Compound; Symmetry; System; Functional; Remark; Result
monolayer PdS2 on Nb(110); -; -; ML-r2SCAN+rVV10 with HSE06 band edges; this method failed a lab check; electron barrier 1.27 eV
copper containing dissolved sulfur at 500 kelvin; -; -; ML-r²SCAN; -; free energy of segregation to grain boundaries -1.00 eV
P4/nmm LaOCl(001)/R3̄c GaF₃(0001) stack; -; -; ML-r2SCAN+rVV10; this method failed a lab check; work of separation 0.70 J/m²
Ti₂Fe₂RhIrAl₂; P4̄m2; manganese incorporated on the titanium sublattice (Mn_Ti); ML-HSE06; further charges may be stable; transition level above valence band (0/-1) 0.39 eV
Ba₃Sr₃Ge₂O₂(100) surface; Aea2; from the bulk band edges; ML-HSE06; -; ionization potential 1.79 eV
aluminum boride Al₃B₂; P4/mbm; (110) surface plane; ML-r²SCAN; -; work function 4.14 eV
francium potassium gallium fluoride Fr₂KGa₃F₁₂; R3̄m; -; ML-r²SCAN; -; mean electron mass 0.50 electron masses
amorphous Hf0.7Lu0.3O1.85 on monolayer MoTe2; -; -; ML-r2SCAN with hybrid band edges; "a learned potential made the glass; this method failed a lab check"; electron barrier 2.09 eV
yttrium magnesium iron oxide Y₆Mg₃Fe₄O₁₈; Pcca; neutral missing magnesium atom (V_Mg), magnesium chemical potential at its upper limit; ML-r2SCAN+U; -; defect formation energy 7.24 eV
amorphous (HfO₂)₀.₉₀₁(Ta₂O₅)₀.₀₉₉; -; -; ML-r2SCAN with HSE06's shift; "a learned potential made the glass; this method failed a lab check"; estimated Tauc gap 5.02 eV
NbRh in contact with 4H-SiC(0001); -; -; ML-r2SCAN with HSE06 band edges; this method failed a lab check; electron barrier 1.15 eV
Y4CoSc3W4O24; P1; (110) surface; ML-r2SCAN+rVV10; -; surface energy 1.41 J/m²
amorphous 40.8In₂O₃·32.4SiO₂·26.8CaO; -; -; ML-r2SCAN+rVV10; a learned potential made the glass; formation energy -2.35 eV/atom
strontium yttrium molybdenum oxide Sr₂YMoO₆; C2/m; -; ML-HSE06; -; estimated band gap 1.34 eV
amorphous 50.4Y₂O₃·31.6ZrO₂·18SrO; -; -; ML-r2SCAN+rVV10; a learned potential made the glass; density 5.07 g/cm³
K₃SbTe₃; P2₁3; neutral missing antimony atom (V_Sb), antimony chemical potential at its upper limit; ML-r2SCAN+rVV10; -; defect formation energy 1.84 eV
Ag(001) on Li₃PO₄(010); -; -; ML-r2SCAN+rVV10 with HSE06 band edges; -; electron barrier 4.30 eV
silver lanthanum thorium telluride AgLaTh₂Te₄; R3̄m; -; ML-r²SCAN; -; shear modulus 16.9 GPa
crystalline NiW on amorphous ZrO2; -; -; ML-r²SCAN; "a learned potential made the glass; this method failed a lab check"; effective work function 4.06 eV
BiCrAsO₆; C2; -; ML-HSE06; -; electronic permittivity 5.64
Bi₂Se₂S; Pnma; missing selenium atom (V_Se), in the growth environment that most promotes this defect; ML-r2SCAN+rVV10 with HSE06 band edges; further charges may be stable; formation energy with Fermi level in mid gap 0.23 eV
MoS₂ monolayer contacted by TiC(100); -; -; ML-r2SCAN+rVV10 with HSE06 band edges; this method failed a lab check; electron barrier 0.49 eV
In₂(O₂)F₆; Fmmm; -; ML-r2SCAN+rVV10; -; mean electron mass 0.73 electron masses
Fm3̄m Pt(111)/P3̄m1 CaCd₂P₂(101̄1) interface, fit 3; -; -; ML-r2SCAN+rVV10 with HSE06 band edges; this method failed a lab check; electron barrier 0.78 eV